Estimated by a model fitted to DFT

ZrTe(11-20) (P-6m2) deposited on Mo3Al2C(110) (P4132); ML-r²SCAN+rVV10; work per unit area to separate the interface into two free surfaces: 2.4 J/m²
C2/m Lu2Si2O7(010) on I-42d AgGaSe2(110); ML-r²SCAN+rVV10; work per unit area to separate the interface into two free surfaces: 0.9 J/m²
SrTl(110) (Pm-3m) deposited on HfRu(110) (Pm-3m); ML-r²SCAN+rVV10; work per unit area to separate the interface into two free surfaces: 2.2 J/m²
LaRh2(110) (Fd-3m) deposited on K3AuO(110) (Pm-3m); ML-r²SCAN+rVV10 (remark: this method failed a lab check: work of separation); work per unit area to separate the interface into two free surfaces: 1.7 J/m²
Cmcm YGe(111) on P6/mmm LaCu2(10-11); ML-r²SCAN+rVV10; work per unit area to separate the interface into two free surfaces: 1.8 J/m²
LuPd(110) (Pm-3m) deposited on NaMgF3(001) (Pnma); ML-r²SCAN+rVV10 (remark: this method failed a lab check: work of separation); work per unit area to separate the interface into two free surfaces: 0.9 J/m²
AgMg(110) on B-ended MgB2(0001) (aluminium diboride structure); ML-r²SCAN+rVV10 (remark: this method has passed no lab check, and failed one on pairs that react); reversible work per unit area to separate the interface into two free surfaces: 3.3 J/m²
Fm-3m NbN(100) on P42/mnm MgTa2O6(100); ML-r²SCAN+rVV10 (remark: this method failed a lab check: work of separation); work per unit area to separate the interface into two free surfaces: 1.5 J/m²